ML-RPBE gives the Ta5Rh6 (10-12) surface in P63/mcm a ΔE_C (RPBE) of 1.28 eV.
ML-RPBE predicts that the Ta7Sb2Se (010) surface in Pmm2 has a ΔE_O (RPBE) of -0.51 eV.
ML-r²SCAN predicts that the (110) facet of ScAs (scandium monoarsenide) in Fm-3m has a r²SCAN adsorption energy of F of -1.49 eV.
ML-RPBE gives the CuZn3AlS5 (011) surface in C2221 a ΔE_N (RPBE) of 2.15 eV.
an ML model of the study of adsorption in HSE06+D4 (starting from r2SCAN+rVV10's structures) predicts that the Cs3U2Ge2O11 (001) surface in P21/c has a HSE06-D4 adsorption energy of CO of -0.23 eV.
ML-RPBE gives the (10-12) surface of SrHfTiZn4Pd3 in P63/mmc a ΔE_N (RPBE) of -1.38 eV.
ML-RPBE predicts that the Ta9Sn2C6 (10-13) surface in P-31m has a ΔE_Cl (RPBE) of -2.00 eV.
an ML model of the study of adsorption in HSE06+D4 (starting from r2SCAN's structures) predicts that the NiOsO3 (10-2) surface in P21/c has a HSE06-D4 adsorption energy of H2O of -1.28 eV.
ML-r²SCAN gives the KTbS2 (0001) surface in P63/mmc a r²SCAN adsorption energy of H of 1.11 eV.
ML-r²SCAN predicts that the RhPt (110) surface in Pmma has a r²SCAN adsorption energy of O of 0.62 eV.
ML-RPBE gives the CuIn2SeS3 (100) surface in P1 a ΔE_H (RPBE) of -0.38 eV.
an ML model of the study of adsorption in HSE06 (starting from r2SCAN's structures) predicts that the GeIr3Te2 (110) surface in Cmmm has an adsorption energy E_ads of OH calculated with the HSE06 hybrid functional of 0.70 eV.
an ML model of the study of adsorption in HSE06+D4 (starting from r2SCAN's structures) gives the Ca4TeS3 (210) surface in Pm-3m a HSE06-D4 adsorption energy of CO of -0.54 eV.
an ML model of the study of adsorption in HSE06 (starting from r2SCAN's structures) predicts that the (101) surface of TlGa3As4 in I-42m has an adsorption energy E_ads of CO calculated with the HSE06 hybrid functional of -0.26 eV.
ML-RPBE predicts that the TaNbMo2B4 (111) surface in Amm2 has a ΔE_H (RPBE) of -0.43 eV.
ML-RPBE predicts that the Co2PtB2 (014) surface in Pmmm has an E_ads of OOH (RPBE) of 2.99 eV.
an ML model of the study of adsorption in HSE06 (starting from r2SCAN's structures) gives the NiSnSi (0001) surface in R-3m a HSE06 adsorption energy of H of 0.28 eV.
ML-r²SCAN predicts that the CrCoNi3 (031) surface in P21/m has a r²SCAN adsorption energy of H of -0.77 eV.
an ML model of the study of adsorption in HSE06 (starting from r2SCAN's structures) predicts that the (001) surface of Rb2MoO2S2 in C2/c has a HSE06 adsorption energy of H of 0.44 eV.
an ML model of the study of adsorption in HSE06 (starting from r2SCAN's structures) predicts that the (010) facet of FeNb2O6 (ferrous niobate) in Pbcn has an adsorption energy E_ads of CO calculated with the HSE06 hybrid functional of -0.54 eV.
ML-RPBE predicts that the (110) surface of CuPdSbS3 in P212121 has a ΔE_C (RPBE) of 3.86 eV.
an ML model of the study of adsorption in HSE06+D4 (starting from r2SCAN+D4's structures) gives the Ca2NiB (0001) surface in P-6m2 a HSE06-D4 adsorption energy of CO of -1.21 eV.
an ML model of the study of adsorption in HSE06+D4 (starting from r2SCAN's structures) gives the U3NbC4 (001) surface in P2/c an energy of adsorption of hydrogen from D4-corrected HSE06 of -0.58 eV.
an ML model of the study of adsorption in HSE06+D4 (starting from r2SCAN's structures) predicts that the CuGa3As2Se2 (001) surface in P-4m2 has a HSE06-D4 adsorption energy of CO of -0.57 eV.